{"formula": "CsNaTl2Br4", "sg": "#10", "xc": "ML-r2SCAN+SOC", "SOC-induced conduction-band spin splitting [meV]": 0.0}
{"formula": "Cu4Pt5Al", "sg": "#123", "xc": "ML-r²SCAN", "E_coh [eV/atom]": 5.16}
{"formula": "VNiP2", "sg": "#129", "xc": "ML-r²SCAN", "11 component of the elastic stiffness tensor in Voigt notation [GPa]": 297}
{"formula": "Rb2CdSiSe4", "sg": "Pc", "xc": "ML-r²SCAN", "maximum longitudinal piezoelectric voltage coefficient g33* [mV m/N]": 135}
{"formula": "LaCu3Ni4O12", "sg": "#204", "xc": "ML-r2SCAN+U", "Debye temperature TD [K]": 591}
{"formula": "CuSc7", "sg": "#225", "xc": "ML-r²SCAN", "Re(ε) at 633 nm": -5.9}
{"formula": "La16Zr15GeO56", "sg": "#8", "xc": "ML-HSE", "predicted band gap including spin-orbit coupling [eV]": 5.32}
{"formula": "TiSn(AsO4)2", "sg": "P21/m", "xc": "ML-r2SCAN+rVV10 shifted to the HSE06 gap", "α_dir(589 nm) [per μm]": 0.0}
{"formula": "Ca2PdW5", "sg": "#63", "xc": "ML-r²SCAN", "smallest principal plasma frequency [eV]": 1.88}
{"formula": "Y2NiAs2N", "sg": "#162", "xc": "ML-r²SCAN", "absorption cross section per unit volume of a small sphere in water from 400 to 700 nm [μm²/μm³]": 14.6}
{"formula": "LaPdAs2", "sg": "#63", "xc": "ML-r2SCAN+rVV10", "incompressibility K [GPa]": 96}
{"formula": "HfPdPt2", "sg": "P4/mmm", "xc": "ML-r²SCAN", "optical dielectric constant (imaginary part, 633 nm)": 33.5}